Surrogate-model predictions

Formula  Symmetry  System  Method  Remark  Result
wurtzite ZnO  -  single La atom replacing Zn next to substitutional Ti on the Zn site  ML-HSE06  -  stabilization energy of the pair in La_Zn(+1) + Ti_Zn(+2) → La_Zn–Ti_Zn(+3) -0.74 eV
monoclinic HfO2  P21/c  Si on Hf's site next to interstitial vanadium (V, which isn't a vacancy)  ML-estimated HSE  -  binding energy (positive means attraction) for Si_{Hf} (q = 0) + vanadium_{i} (q = +1) → (Si_{Hf}-vanadium_{i}) (q = +1) 1.36 eV
AlAs  -  Sn_int^0, zinc-blende  estimated HSE06  -  migration barrier 1.09 eV
rhombohedral perovskite LaAlO3  -  Ca in place of one Al atom next to a C_i interstitial  ML-HSE06  -  neutral complex dissociation energy 3.08 eV
bromellite (BeO)  -  Mo substituting for Be paired with a single Ga atom replacing Be at nearest-neighbour distance  estimated HSE06  shallow levels aren't counted  transition level above valence band (-2/-3) 8.82 eV
ZnTe  -  interstitially diffusing In, q = +1, zinc-blende  surrogate r2SCAN  -  migration enthalpy 1.05 eV
beta-Si3N4  P63/m  one Sr atom in place of a host Si atom adjacent to Zn at a site normally held by Si  ML-HSE06  shallow levels aren't counted  energy of the -2/-3 transition below the conduction band bottom 3.06 eV
quartz-type GeO2  -  N-on-O substitution and Zr substituting for Ge side by side  ML-HSE06  shallow levels aren't counted  depth of the 0/-1 level below the CBM 2.11 eV
corundum (Al2O3)  -  complex of Ge replacing an Al atom and a Te atom occupying an O site  estimated HSE06  -  energy lowering upon pairing, Ge_Al(-1) + Te_O(0) → Ge_Al–Te_O(-1) 0.85 eV
wurtzite AlN  -  Ti occupying one Al site and Ta substituting for Al on neighbouring sites  ML-predicted HSE06  shallow levels aren't counted  depth of the +2/+1 level below the CBM 2.39 eV
ZnS  F-43m  migration of interstitial Ta, zinc-blende, charge +2  surrogate r2SCAN  -  activation energy for migration 1.01 eV
fluorite CaF2  -  interstitial Mo atom [+2]  ML-estimated r2SCAN  -  diffusion barrier 1.78 eV